# Properties predicted by machine learning for known or invented materials

ML-r²SCAN predicts that MgHf2Ga2 (P4/mbm) has a wavelength (dip in reflectance) of 464 nm.

ML-r²SCAN gives BaCuMg (C2/m) a wavelength (dip in reflectance) of 441 nm.

ML-r²SCAN+rVV10 gives Sc2Se (Cmcm) a wavelength (dip in reflectance) of 453 nm.

ML-r²SCAN gives Ca3YPt8 (R3m) a wavelength (dip in reflectance) of 561 nm.